Surrogate-model predictions

crystal  system  theory  result
B1 MgO  pair made of nitrogen on the oxygen site and zinc on the magnesium site  ML-predicted HSE06 hybrid DFT  binding energy (positive if they attract) (N_O(0) + Zn_Mg(0) → N_O–Zn_Mg(0)) 0.43 eV
m-HfO2  pair made of titanium on the hafnium site and an interstitial sodium atom  surrogate HSE06 hybrid DFT  binding energy (positive if they attract) (Fermi level at the conduction band's bottom) 0.76 eV